# A fitted model's guesses for materials that may not exist (not first-principles results)

Compound & Symmetry & Theory & Interband contribution to ε$_2$ at 1.5 eV \\
\hline
Pd2 Sn1 Y5 & I4/mcm, #140 & ML-DFT (r2SCAN) & 22.0 \\